# Neural-network predictions

Calculations on the (110) surface of F4MnSe2 in I4/mcm with ML-r2SCAN yield an E_vac − E_F of 5.26 eV.

With ML-r2SCAN+rVV10 with HSE06 band edges, we obtain for an Au(111) contact on Mg4Nb2O9(0001) (remark: this method failed a lab check) an E_c − E_F at the interface of 3.18 eV.

With ML-r2SCAN with HSE06 band edges, we obtain for a vacancy on the Li sublattice (V_Li) in cubic lithium manganese oxide in No. 198 (optimal growth conditions for forming the defect) (remark: further charges may be stable) a formation energy (E_F = E_g/2) of 0.96 eV.

With ML-r2SCAN, we obtain for a (120)-oriented surface of orthorhombic Cu3 La2 Sn5 in No. 72 an E_vac − E_F of 3.94 eV.